Neural-network predictions for known or invented materials

crystal & symmetry & theory & plasma frequency [eV] \\
\hline
CaAgIn & P222$_1$, orthorhombic & ML-r2SCAN meta-GGA & 3.40 \\